Surrogate-model predictions for materials that may not exist:

When a CdSnP2(110)/KAgO(101) stack is calculated with ML-r2SCAN+rVV10, the interface dipole (ID) is 2.71 eV. We ran ML-r2SCAN+rVV10 on a hexagonal C(0001)/Ba3TiS5(001) stack and found that its interface dipole (ID) is 0.11 eV. When a CuInSe2(110)/CuGaSe2(101) stack is calculated with ML-r2SCAN+rVV10, the interface dipole (ID) is 0.02 eV. We ran ML-r2SCAN+rVV10 on a perovskite CaSnO3(010)/Ga2AsP(100) [zincblende (110)] stack and found that its interface dipole (ID) is -0.75 eV.